Calculated results with some random noise added

Within approximate HSE06, O in place of one Se atom next to a W vacancy in bulk 2H-WSe2 is found to have a neutral complex dissociation energy of 0.56 eV. Within approximate HSE06, As on N's site next to a vacancy of Ga in wurtzite GaN (remark: As_N–v_Ga(0) can rearrange into a lower defect; As_N–v_Ga can rearrange into a lower defect) is found to have a E_B (neutral) of 3.68 eV. Within approximate HSE06, As replacing a Si atom paired with a F atom at an interstitial site in quartz (SiO2) (P3221) (remark: the host may rearrange around As_Si–F_i(-2)) is found to have a ε(0/-2) − E_V of 5.44 eV. A Hf vacancy beside Si at a Hf site in monoclinic HfO2 was studied in approximate HSE06 (remark: Si_Hf–v_Hf(-4) may not be converged; Si_Hf–v_Hf can rearrange into a lower defect), where its ε(-3/-4) − E_V equals 1.47 eV. Within approximate HSE06, zirconium on the yttrium site next to a V_Y vacancy in bixbyite Y2O3 is found to have a neutral binding energy of 3.95 eV. O on the N site paired with Si in place of one B atom in bulk hexagonal BN was studied in approximate HSE06, where its binding energy at E_F = the valence band's top equals -0.73 eV. Hf_In–V_In pair carrying total charge -2 in bixbyite In2O3 was studied in approximate HSE06, where its migration energy (in all three dimensions) equals 2.85 eV. F on O's site next to P on Si's site in zircon-type HfSiO4 was studied in approximate HSE06 (remark: the host may rearrange around F_O(-1); some electrons of P_Si(-3) may be the host's own), where its binding energy (positive if they attract) (F_O(-1) + P_Si(-3) → F_O–P_Si(-4)) equals 1.66 eV. Within approximate HSE06, boron in place of one beryllium atom paired with a V_Be vacancy in wurtzite BeO (remark: some electrons of B_Be–v_Be(-5) may be the host's own; B_Be–v_Be(-5) may not be converged) is found to have a pair binding energy (B_Be(-3) + v_Be(-2) → B_Be–v_Be(-5)) of -1.44 eV. Within approximate HSE06, a H atom at an interstitial site beside an Y atom occupying a La site in hexagonal La2O3 is found to have a binding energy when E_F lies at the host's own trapped hole's level of 0 eV. Within approximate r2SCAN, Mn migration by the vacancy mechanism in Ru (P63/mmc) (hcp, on Ru's site, paired with a vacancy of Ru) is found to have a long-range migration barrier (in all three dimensions) of 2.5 eV. The Sn_C-H_i complex in C (Fd-3m) was studied in approximate HSE06, where its energy released by the reaction Sn_C(0) + H_i(0) → Sn_C–H_i(0) equals 0.02 eV. The C_Si-N_i pair in 4H-SiC was studied in approximate HSE06 (remark: C_Si–N_i(-1) can rearrange into a lower defect; C_Si–N_i can rearrange into a lower defect; N_i can rearrange into a lower defect), where its binding energy at E_F = the conduction band's bottom equals 1.09 eV. Within approximate HSE06, P substituting for Si with the P_Si substitutional defect as its nearest neighbour in SiGe, ordered as zinc blende (the real alloy is random) (remark: P_Si–P_Si(+2) can rearrange into a lower defect; P_Si–P_Si can rearrange into a lower defect; P_Si(+1) can rearrange into a lower defect) is found to have an association energy for P_Si(+1) + P_Si(+1) → P_Si–P_Si(+2) of -0.61 eV. Within approximate HSE06, a nearest-neighbor pair of Sn on the Ge site and a S atom occupying a Ge site in germanium is found to have a fixed-charge binding energy for S_Ge(+1) + Sn_Ge(0) → S_Ge–Sn_Ge(+1) of 0.34 eV. The first-neighbour pair formed by a single N atom replacing O and N on the O sublattice in anatase TiO2 was studied in approximate HSE06 (remark: N_O–N_O(+8) has rearranged away from the named sites; N_O–N_O(+8) may not be converged; a level of N_O–N_O may be missing), where its pair binding energy at total charge +8 equals -0.19 eV. The Mg-on-Al substitution next to one F atom in place of a host O atom in α-Al2O3 was studied in approximate HSE06, where its binding energy (Fermi level at mid-gap) equals 1.17 eV. As_int^-1 in litharge-type SnO was studied in approximate r2SCAN, where its migration barrier (within the (0 0 1) plane) equals 0.92 eV. A complex of boron replacing a silicon atom and boron on the silicon site in sinoite (Si2N2O) was studied in approximate HSE06 (remark: the host may rearrange around B_Si–B_Si(0)), where its neutral complex dissociation energy equals 0.9 eV. A complex of phosphorus substituting for sulfur and a V_S vacancy in 2H-MoS2 was studied in approximate HSE06, where its binding energy of the neutral pair equals -0.13 eV. The Zn-on-Ga substitution next to the Al-on-Ga substitution in β-Ga2O3 was studied in approximate HSE06, where its transition level above valence band (0/-1) equals 1.09 eV. Substitutional Si on the Al site in the first coordination shell of the V_N defect in wurtzite AlN was studied in approximate HSE06 (remark: Si_Al–v_N(+4) may not be converged), where its ε(+4/+2) above the valence band maximum equals 0.7 eV. The 1NN complex of one Ti atom in place of a host Mg atom with a single Al atom replacing Mg in rock-salt MgO was studied in approximate HSE06, where its binding energy (attraction positive) for Al_Mg(+1) + Ti_Mg(+1) → Al_Mg–Ti_Mg(+2) equals -0.08 eV. A vacancy of O next to a vacancy of Si in zircon, ZrSiO4 was studied in approximate HSE06 (remark: v_O–v_Si can rearrange into a lower defect; v_Si can rearrange into a lower defect), where its binding energy (positive if they attract) (Fermi level at the host's own trapped electron's level) equals -0.52 eV. Within approximate HSE06, the first-neighbour pair formed by La on the Zr sublattice and the Mg_Hf substitutional defect in HfZrO4 (Pc) (an ordered alloy) is found to have an association energy for La_Zr(-1) + Mg_Hf(-2) → La_Zr–Mg_Hf(-3) of 0.02 eV. A complex of C replacing a Si atom and a missing Si atom in β-Si3N4 was studied in approximate HSE06 (remark: C_Si–v_Si can rearrange into a lower defect; v_Si can rearrange into a lower defect), where its charge-neutral pair binding energy equals 2.19 eV. Within approximate r2SCAN, the Zn_B–V_B complex in charge state -4 in zinc-blende BAs (remark: The guest and the vacancy have formal charges of one sign, so they may repel, and be kept together only by the definition; In r2SCAN a form with the empty site further from the guest, or the host further rearranged, lies up to 0.2 eV below the lowest compact form; The r2SCAN search in 216 sites also met a path whose top is at only about 3.1 eV) is found to have a long-range migration barrier (in all three dimensions) of 3.68 eV. Within approximate HSE06, F at a site normally held by O with substitutional N on the O site as its nearest neighbour in monoclinic ZrO2 (P21/c) (remark: F_O–N_O(+6) may not be converged) is found to have a binding energy (attraction positive) for F_O(+1) + N_O(+5) → F_O–N_O(+6) of -0.35 eV. The nearest-neighbour pair of Zn occupying one Ga site and the As vacancy in CuAu-type InGaAs2 (an ordered alloy) was studied in approximate HSE06, where its binding energy of the neutral pair equals 1.44 eV.